Estimates for ideal, clean interfaces

We ran ML-r2SCAN+rVV10 on the δ-Ni2Si (100)/hexagonal WN (0001) interface and found that its interface separation energy is 4.9 J/m2. When the fcc Cu (111)/tetragonal La2O2Te (103) interface is calculated with ML-r2SCAN+rVV10 (remark: this method failed a lab check: work of separation), the interface separation energy is 1.19 J/m2. We ran ML-r2SCAN+rVV10 on Al3Sc(111) on Pb-ended PbTiO3(100) (tetragonal perovskite structure) (remark: this method failed a lab check: a work of adhesion's change between two substrates) and found that its work of interfacial separation per unit area is 0.89 J/m2. We ran ML-r2SCAN+rVV10 on the α-Al (100)/cubic LaZn (111) interface and found that its interface separation energy is 2.19 J/m2. We ran ML-r2SCAN+rVV10 on the orthorhombic Ag3Sn (100)/tetragonal Mo3B2 (100) interface and found that its interface separation energy is 2.75 J/m2. When the 1:2 ordered perovskite Ba3MgNb2O9 (01-11)/orthorhombic BaTiO3 (100) interface is calculated with ML-r2SCAN+rVV10, the interface separation energy is 2.87 J/m2. We ran ML-r2SCAN+rVV10 on the tetragonal VNi3 (112)/hexagonal YCu5 (11-21) interface and found that its interface separation energy is 3.92 J/m2. We ran ML-r2SCAN+rVV10 on the cubic CoAl (110)/cubic SnF3 (110) interface (remark: this method failed a lab check: work of separation) and found that its interface separation energy is 1.82 J/m2. We ran ML-r2SCAN+rVV10 on Fdd2 Y3Ge5(011) on Pnma SrRuO3(010) and found that its interface separation energy is 3.33 J/m2. We ran ML-r2SCAN+rVV10 on the orthorhombic GdAlO3 (100)/tetragonal InGaSb2 (100) [zincblende (110)] interface and found that its interface separation energy is 0.38 J/m2. We ran ML-r2SCAN+rVV10 on the bcc Na (100)/monoclinic Sc2Si2O7 (010) interface (remark: this method failed a lab check: work of separation) and found that its interface separation energy is 0.81 J/m2. When I-42m Cu2CdSiTe4(001) on I-42m Ag2ZnSnS4(001) is calculated with ML-r2SCAN+rVV10, the interface separation energy is 0.51 J/m2. We ran ML-r2SCAN+rVV10 on I41/amd YSi2(001) on Fd-3m ZrW2(100) and found that its interface separation energy is 4.57 J/m2. We ran ML-r2SCAN+rVV10 on the orthorhombic GeAsSe (001)/rock-salt LiF (100) interface and found that its interface separation energy is 0.21 J/m2. When Fm-3m Co2FeAl(111) on P63/m Nb3Se4(11-20) is calculated with ML-r2SCAN+rVV10, the interface separation energy is 2.01 J/m2. When Pm-3m ThTe(100) on Pnma SrRuO3(010) is calculated with ML-r2SCAN+rVV10, the interface separation energy is 6.5 J/m2. We ran ML-r2SCAN+rVV10 on the cubic CdF2 (111)/rhombohedral GeSb2Te4 (0001) interface and found that its interface separation energy is 0.3 J/m2. We ran ML-r2SCAN+rVV10 on the hexagonal Ti (0001)/CsCl-type HoHg (100) interface and found that its interface separation energy is 3.17 J/m2. When the tetragonal MoSi2 (101)/orthorhombic PbBr2 (101) interface is calculated with ML-r2SCAN+rVV10 (remark: this method failed a lab check: work of separation), the interface separation energy is 0.7 J/m2. We ran ML-r2SCAN+rVV10 on Fm-3m BaTe(100) on I-42d SiO2(001) and found that its interface separation energy is 1.64 J/m2. When the face-centered cubic Ag (111)/monoclinic Ta2O5 (100) interface is calculated with ML-r2SCAN+rVV10 (remark: this method failed a lab check: work of separation), the interface separation energy is 0.71 J/m2. When the cubic SrMg (100)/α2-Ti3Al (0001) interface is calculated with ML-r2SCAN+rVV10, the interface separation energy is 2.11 J/m2. When the fcc Pt (110)/PbFCl-type BaHBr (001) interface is calculated with ML-r2SCAN+rVV10 (remark: this method failed a lab check: work of separation), the interface separation energy is 0.87 J/m2. When Fm-3m LaMg3(100) on P63/mcm Hf5Si3(10-10) is calculated with ML-r2SCAN+rVV10, the interface separation energy is 2.46 J/m2.